Estimated by a model fitted to DFT

We ran ML-estimated r2SCAN+rVV10 on hexagonal carbon(0001) on top of NaTl-type LiGa(111) and found that its work of separation per unit area is 0.5 J/m². When a platinum(001)/polar orthorhombic hafnia-type hafnium oxide (100) stack is calculated with ML-estimated r2SCAN+rVV10 (remark: this method failed a lab check: a work of adhesion's change between two substrates), the interface separation energy is 1.5 J/m². When bcc tantalum(110) on top of cubic hafnium oxide (111) is calculated with ML-estimated r2SCAN+rVV10 (remark: this method failed a lab check: work of separation), the work of separation per unit area is 1.9 J/m². When Pm-3m ScPd3(110) on R-3m NaTmS2(0001) is calculated with ML-estimated r2SCAN+rVV10 (remark: this method failed a lab check: work of separation), the work of separation per unit area is 1.2 J/m². We ran ML-estimated r2SCAN+rVV10 on Pm-3m NbIr3(111) on P3121 AlPO4(0001) (remark: this method failed a lab check: work of separation) and found that its work of separation per unit area is 2 J/m². We ran ML-estimated r2SCAN+rVV10 on tetragonal zirconia(001) on top of hexagonal scandium oxysulfide (0001) and found that its work of separation per unit area is 1.2 J/m². When Fm-3m PtSn2(111) on P-4m2 InGaP2(001) [zincblende (100)] is calculated with ML-estimated r2SCAN+rVV10 (remark: this method failed a lab check: work of separation), the work of separation per unit area is 1.1 J/m². We ran ML-estimated r2SCAN+rVV10 on Zr(0001) on NbSi2(0001) (C40 structure) (remark: this method has passed no lab check, and failed one on pairs that react) and found that its interface separation energy is 4.2 J/m². When hexagonal SrPd₅(101̄0) on top of hexagonal praseodymium(0001) is calculated with ML-estimated r2SCAN+rVV10, the work of separation per unit area is 3.7 J/m². When a nickel(111)/lanthanum gallate (010) stack is calculated with ML-estimated r2SCAN+rVV10 (remark: this method failed a lab check: a work of adhesion's change between two substrates), the interface separation energy is 2.2 J/m². When tetragonal Zr₅Te₄(110) on top of cubic ScAuSn(110) is calculated with ML-estimated r2SCAN+rVV10 (remark: this method failed a lab check: work of separation), the work of separation per unit area is 1.3 J/m². When tetragonal lanthanum copper oxyselenide (101) on top of orthorhombic barium bromide (001) is calculated with ML-estimated r2SCAN+rVV10, the work of separation per unit area is 0.6 J/m².